{"compound": "chalcopyrite ZnSnSb₂(110)/rhombohedral Sr₂NBr(101̄4)", "method": "ML-r2SCAN+rVV10 with HSE06 band edges", "valence offset (film less substrate) [eV]": 1.10}
{"compound": "post-perovskite CaPtO₃(010)/half-Heusler LiAlSi(110)", "method": "ML-r2SCAN+rVV10 with HSE06 band edges", "valence offset (film less substrate) [eV]": -1.85}